Estimated by a model fitted to DFT

* hexagonal VB2(10-12)/cubic YSb(100) interface: ML-predicted r2SCAN+rVV10 work of separation 2.5 J/m²
* cubic CuI(100)/tetragonal BaHfN2(001) interface: ML-predicted r2SCAN+rVV10 work of separation 1.1 J/m²
* P6/mmm NbAu2(10-10) on P-1 In4Sn3O12(001): ML-predicted r2SCAN+rVV10 (remark: this method failed a lab check: work of separation) work of separation 3.7 J/m²
* P4/nmm InBi(001) on Fm-3m Al(111): ML-predicted r2SCAN+rVV10 work of separation 0.7 J/m²
* rhombohedral Sr2NBr(10-14)/orthorhombic Sn2S3(101) interface: ML-predicted r2SCAN+rVV10 work of separation 0.5 J/m²
* P42/n Zr3Si(100) on Pm-3m NdZn(110): ML-predicted r2SCAN+rVV10 work of separation 2.7 J/m²
* P-62m TaN(11-20) on Pm-3m VIr3(110): ML-predicted r2SCAN+rVV10 work of separation 3.3 J/m²
* cubic PdSb2(100)/cubic Nb(100) interface: ML-predicted r2SCAN+rVV10 work of separation 2.9 J/m²
* tetragonal Pt2Si(100)/rhombohedral CuGaO2(01-12) interface: ML-predicted r2SCAN+rVV10 (remark: this method failed a lab check: work of separation) work of separation 1.2 J/m²
* orthorhombic V2C(110)/tetragonal WSi2(001) interface: ML-predicted r2SCAN+rVV10 work of separation 4.8 J/m²
* Fddd TiGe2(010) on Pmmn Cu3Al(021): ML-predicted r2SCAN+rVV10 work of separation 2.3 J/m²
* tetragonal Pt2Si(100)/cubic PbTiO3(100) interface: ML-predicted r2SCAN+rVV10 (remark: this method failed a lab check: work of separation) work of separation 1.2 J/m²
* monoclinic NbSb2(001)/cubic Ca2Nb2O7(110) interface: ML-predicted r2SCAN+rVV10 (remark: this method failed a lab check: work of separation) work of separation 1.3 J/m²
* orthorhombic PdF4(110)/hexagonal MoSe2(0001) interface: ML-predicted r2SCAN+rVV10 work of separation 0.6 J/m²
* tetragonal MgGeP2(110)/orthorhombic BaCu2S2(100) interface: ML-predicted r2SCAN+rVV10 work of separation 1.4 J/m²
* cubic NaCl(110)/orthorhombic Ca3AsN(100) interface: ML-predicted r2SCAN+rVV10 work of separation 0.6 J/m²
* tetragonal MnPt(101)/rhombohedral HgIn(01-12) interface: ML-predicted r2SCAN+rVV10 work of separation 2.1 J/m²
* tetragonal IrO2(100)/cubic Ir(110) interface: ML-predicted r2SCAN+rVV10 work of separation 3.3 J/m²
* K(110) coating on Re-terminated ReB2(0001): ML-predicted r2SCAN+rVV10 (remark: this method has passed no lab check, and failed one on pairs that react) work of separation 1.1 J/m²
* orthorhombic NiSi(001)/cubic Cu(100) interface: ML-predicted r2SCAN+rVV10 work of separation 3.2 J/m²
* cubic Ir(110)/orthorhombic LaInO3(110) interface: ML-predicted r2SCAN+rVV10 (remark: this method failed a lab check: work of separation) work of separation 2 J/m²
* Pm-3m CoGa(110) on C2/m CuAl(10-1): ML-predicted r2SCAN+rVV10 work of separation 3 J/m²
* cubic VIr3(110)/cubic ScPtSb(100) interface: ML-predicted r2SCAN+rVV10 (remark: this method failed a lab check: work of separation) work of separation 3.3 J/m²
* tetragonal TiH2(112)/orthorhombic Hf3AlN(021) interface: ML-predicted r2SCAN+rVV10 work of separation 2.5 J/m²
* Fe(110) coating on Ta2Si(112): ML-predicted r2SCAN+rVV10 (remark: this method has passed no lab check, and failed one on pairs that react) work of separation 4.4 J/m²
* tetragonal TaRu(110)/tetragonal TaO2(110) interface: ML-predicted r2SCAN+rVV10 work of separation 2.8 J/m²
* P-62m TaN(11-20) on F-43m NbFeSb(110): ML-predicted r2SCAN+rVV10 (remark: this method failed a lab check: work of separation) work of separation 2.3 J/m²
* cubic BaMoO3(100)/cubic NiAl(111) interface: ML-predicted r2SCAN+rVV10 work of separation 2.3 J/m²
* orthorhombic GeS(001)/orthorhombic SrH2(100) interface: ML-predicted r2SCAN+rVV10 work of separation 0.4 J/m²
* I4/mmm Pt2Si(100) on Fm-3m CaS(100): ML-predicted r2SCAN+rVV10 (remark: this method failed a lab check: work of separation) work of separation 1 J/m²
* hexagonal Mn5Ge3(10-10)/orthorhombic Ba3GeO(010) interface: ML-predicted r2SCAN+rVV10 (remark: this method failed a lab check: work of separation) work of separation 1.2 J/m²
* orthorhombic KO(010)/tetragonal SrHCl(001) interface: ML-predicted r2SCAN+rVV10 work of separation 0.2 J/m²